Surrogate-model predictions

{"compound": "4H-carborundum", "system": "diffusion of carbon-site ruthenium via carbon vacancies, q = +2", "method": "ML-predicted r2SCAN meta-GGA", "migration barrier [eV]": 5.41}
{"compound": "rhombohedral lithium metatantalate", "system": "hydrogen hopping between interstitial positions, q = -1", "method": "ML-predicted HSE06 hybrid DFT", "migration barrier [eV]": 0.76}
{"compound": "β-trisilicon tetranitride", "system": "scandium hopping between interstitial positions, q = +3", "method": "surrogate HSE06 hybrid DFT", "migration barrier [eV]": 0.31}
{"compound": "zinc-blende gallium(III) arsenide", "system": "oxygen hopping between interstitial positions, q = 0", "method": "ML-predicted r2SCAN meta-GGA", "migration barrier [eV]": 1.92}
{"compound": "monoclinic zirconium oxide", "system": "tantalum hopping between interstitial positions, q = 0", "method": "ML-HSE06 hybrid DFT", "migration barrier [eV]": 2.54}
{"compound": "monoclinic hafnium dioxide", "system": "vanadium hopping between interstitial positions, q = 0", "method": "ML-predicted r2SCAN meta-GGA", "migration barrier [eV]": 2.68}
{"compound": "zinc-blende ZnTe", "system": "diffusion of zinc-site tungsten via zinc vacancies, q = -2", "method": "surrogate r2SCAN meta-GGA", "migration barrier [eV]": 1.53}
{"compound": "wurtzite aluminium nitride", "system": "scandium hopping between interstitial positions, q = +3", "method": "estimated HSE06 hybrid DFT", "migration barrier [eV]": 1.91}
{"compound": "zinc-blende boron nitride", "system": "iodine hopping between interstitial positions, q = -1", "method": "ML-predicted r2SCAN meta-GGA", "migration barrier [eV]": 2.67}
{"compound": "rock-salt magnesia", "system": "diffusion of magnesium-site germanium via magnesium vacancies, q = 0", "method": "ML-predicted HSE06 hybrid DFT", "migration barrier [eV]": 2.47}
{"compound": "orthorhombic yttrium trifluoride", "system": "germanium hopping between interstitial positions, q = +2", "method": "ML-estimated r2SCAN meta-GGA", "migration barrier [eV]": 1.38}
{"compound": "Y2O3", "space_group": "Ia-3", "system": "W migration by the interstitial mechanism, bixbyite, charge +3", "method": "ML-predicted r2SCAN meta-GGA", "migration barrier [eV]": 2.3}
{"compound": "diamond-cubic carbon", "system": "iron hopping between interstitial positions, q = +2", "method": "ML-estimated r2SCAN meta-GGA", "migration barrier [eV]": 2.76}
{"compound": "wurtzite zinc(II) oxide", "system": "boron hopping between interstitial positions, q = -1", "method": "ML-predicted r2SCAN meta-GGA", "migration barrier [eV]": 1.32}
{"compound": "cuprite dicopper oxide", "system": "arsenic hopping between interstitial positions, q = -1", "method": "surrogate r2SCAN meta-GGA", "migration barrier [eV]": 0.69}
{"compound": "SnO2", "space_group": "P42/mnm", "system": "I migration by the vacancy mechanism, rutile, on O's site, paired with a vacancy of O, charge +1", "method": "estimated r2SCAN meta-GGA", "migration barrier [eV]": 3.21}
{"compound": "rhombohedral lanthanum aluminum oxide", "system": "rhenium hopping between interstitial positions, q = +3", "method": "surrogate r2SCAN meta-GGA", "migration barrier [eV]": 2.14}
{"compound": "Pt", "space_group": "Fm-3m", "system": "He migration by the interstitial mechanism, fcc", "method": "ML-predicted r2SCAN meta-GGA", "migration barrier [eV]": 0.55}
{"compound": "garnet Y3Al5O12", "system": "selenium hopping between interstitial positions, q = -2", "method": "ML-predicted r2SCAN meta-GGA", "migration barrier [eV]": 1.1}
{"compound": "tetragonal stannous oxide", "system": "sulfur hopping between interstitial positions, q = +2", "method": "estimated r2SCAN meta-GGA", "migration barrier [eV]": 1.06}
{"compound": "BeO", "space_group": "P63mc", "system": "Ge migration by the interstitial mechanism, wurtzite, charge 0", "method": "ML-predicted r2SCAN meta-GGA", "migration barrier [eV]": 0.99}
{"compound": "fcc iridium", "system": "diffusion of iridium-site iron via iridium vacancies", "method": "surrogate r2SCAN meta-GGA", "migration barrier [eV]": 2.38}
{"compound": "β-gallia", "system": "manganese hopping between interstitial positions, q = +4", "method": "surrogate r2SCAN meta-GGA", "migration barrier [eV]": 1.42}
{"compound": "rhombohedral yttrium oxide fluoride", "system": "strontium hopping between interstitial positions, q = +2", "method": "ML-r2SCAN meta-GGA", "migration barrier [eV]": 1.86}
{"compound": "θ-aluminium oxide", "system": "tungsten hopping between interstitial positions, q = +6", "method": "ML-HSE06 hybrid DFT", "migration barrier [eV]": 2.61}
{"compound": "ZrSiO4", "space_group": "I41/amd", "system": "Fe migration by the interstitial mechanism, zircon-type, charge +2", "method": "estimated r2SCAN meta-GGA", "migration barrier [eV]": 0.42}
{"compound": "fcc gold", "system": "diffusion of gold-site niobium via gold vacancies", "method": "surrogate r2SCAN meta-GGA", "migration barrier [eV]": 0.91}
{"compound": "C54 titanium disilicide", "system": "diffusion of titanium-site gold via titanium vacancies", "method": "estimated r2SCAN meta-GGA", "migration barrier [eV]": 4.57}
{"compound": "AlAs", "space_group": "F-43m", "system": "P migration by the interstitial mechanism, zinc-blende, charge -1", "method": "ML-r2SCAN meta-GGA", "migration barrier [eV]": 0.93}
{"compound": "diamond-cubic elemental silicon", "system": "zirconium hopping between interstitial positions, q = +4", "method": "surrogate r2SCAN meta-GGA", "migration barrier [eV]": 1.75}
{"compound": "Al", "space_group": "Fm-3m", "system": "Ti migration by the vacancy mechanism, fcc, on Al's site, paired with a vacancy of Al", "method": "surrogate r2SCAN meta-GGA", "migration barrier [eV]": 1.59}
{"compound": "zinc-blende cadmium(II) telluride", "system": "germanium hopping between interstitial positions, q = +2", "method": "ML-estimated HSE06 hybrid DFT", "migration barrier [eV]": 0.77}